Surrogate-model predictions

Formula; Functional; Remark; Interface separation energy [J m⁻²]
cubic MgAu (100)/hexagonal Mg (10-11) stack; surrogate r2SCAN+rVV10; -; 2.2
tetragonal TiAl₃ (001)/orthorhombic ZrPtGe (001) stack; surrogate r2SCAN+rVV10; -; 3.8
bcc V (110)/cubic PbS (111) stack; surrogate r2SCAN+rVV10; this method failed a lab check: work of separation; 2.1
cubic CeO₂ (111)/trigonal Li₂ZrF₆ (10-11) stack; surrogate r2SCAN+rVV10; -; 0.7